Learned estimates of DFT results for possibly hypothetical materials

K2PtH4 (space group P42/mnm) by ML-DFT-r2SCAN => spin-orbit-corrected cohesive energy E_coh 2.8 eV/atom
triclinic Zn6TlBa3P3Cl11 (space group P-1) by ML-r2SCAN+SOC => spin splitting of the valence band 0.0 meV
Y3Co6CuNi7Sn6 (space group P-3m1) by ML-DFT-r2SCAN => density 8.3 g/cm³
monoclinic GaCa2SbO6 (space group P21/c) by ML-DFT-r2SCAN => predicted hydrostatic deformation potential of the lowest direct gap (dE/d ln V) -10.9 eV